Estimates for ideal, clean interfaces

tetragonal FePt(001) on top of hexagonal Lu(0001) was studied in ML-estimated r²SCAN+rVV10, where its W$_{sep}$ equals 4.36 J/m2.
R3m MoS2(0001) on C2/c BiO2(100) was studied in ML-estimated r²SCAN+rVV10, where its W$_{sep}$ equals 0.23 J/m2.
Within ML-estimated r²SCAN+rVV10, the IrO$_{2}$(100)/Mo(110) interface (remark: this method has passed no lab check, and failed one on pairs that react) is found to have a W$_{sep}$ of 4.62 J/m2.
trigonal SiTe$_{2}$(10$\bar{1}$0) on top of hexagonal Zr$_{2}$InN(10$\bar{1}$0) was studied in ML-estimated r²SCAN+rVV10, where its W$_{sep}$ equals 1.39 J/m2.
cubic Pd$_{3}$Sn(100) on top of triclinic Nb$_{2}$Se$_{9}$(001) was studied in ML-estimated r²SCAN+rVV10 (remark: this method failed a lab check: work of separation), where its W$_{sep}$ equals 1.79 J/m2.
cubic ThRh$_{3}$(110) on top of hexagonal Ti(10$\bar{1}$0) was studied in ML-estimated r²SCAN+rVV10, where its W$_{sep}$ equals 5.69 J/m2.
tetragonal V$_{3}$B$_{2}$(110) on top of monoclinic ZrTe$_{3}$(001) was studied in ML-estimated r²SCAN+rVV10, where its W$_{sep}$ equals 2.63 J/m2.
Within ML-estimated r²SCAN+rVV10, the LiTaO$_{3}$(11$\bar{2}$0)/CuPd(110) interface (remark: this method failed a lab check: a work of adhesion's change between two substrates) is found to have a W$_{sep}$ of 1 J/m2.
Within ML-estimated r²SCAN+rVV10, R-3m HgIn(01-12) on Pm-3m VIr3(111) is found to have a W$_{sep}$ of 2.67 J/m2.
R-3m Pt2Te3(0001) on Fm-3m KI(110) was studied in ML-estimated r²SCAN+rVV10 (remark: this method failed a lab check: work of separation), where its W$_{sep}$ equals 0.23 J/m2.
rhombohedral B$_{13}$C$_{2}$(01$\bar{1}$2) on top of orthorhombic Ta$_{3}$N$_{5}$(110) was studied in ML-estimated r²SCAN+rVV10 (remark: this method failed a lab check: work of separation), where its W$_{sep}$ equals 2.75 J/m2.
Within ML-estimated r²SCAN+rVV10, Pm-3m NdCd(110) on P4/nmm NdSF(001) (remark: this method failed a lab check: work of separation) is found to have a W$_{sep}$ of 1.43 J/m2.